Estimated by a model fitted to DFT

compound	method	remark	interface separation energy [J m-2]
Pm-3m SrHg(111) on Im-3m Fe(110)	ML-r²SCAN+rVV10	-	2.19
MoP(0001) on top of Pt$_{3}$Si(110)	ML-r²SCAN+rVV10	-	4.98
P-421m BaTe3(001) on I4/mmm BaO2(001)	ML-r²SCAN+rVV10	-	0.25
LaPd$_{3}$(100) on top of Li$_{2}$AgSb(100)	ML-r²SCAN+rVV10	this method failed a lab check: work of separation	2.2